| Crystal | Symmetry | Functional | Result |
|---|---|---|---|
| RbBeAsO4 | Pna21 | ML-r2SCAN | clamped-ion permittivity ε_∞ computed with the r2SCAN functional 2.64 |
| SrIn2SiTe6 | P1 | ML-r2SCAN | ion-clamped dielectric constant 7.86 |
| Rb(O2)F | C2221 | ML-HSE06 | ion-clamped dielectric constant 2.16 |
| magnesium mercury tantalum oxide Mg2HgTa2O8 | C2/c | ML-HSE06, on the structure from r2SCAN | ion-clamped dielectric constant 4.00 |